Machine-learning estimates for possibly hypothetical materials

When a-Se0.59Lu0.22As0.19 is calculated with ML-r2SCAN (remark: a learned potential made the glass), the static dielectric constant is 15. When tetragonal KScOF2 (P4/mmm) is calculated with ML-r2SCAN, the effective mass of electrons is 1.2 m_0.